Surrogate-model predictions

tetragonal ZrO2, Te on interstitial sites with charge +6 / ML-HSE06 / migration barrier 3.14 eV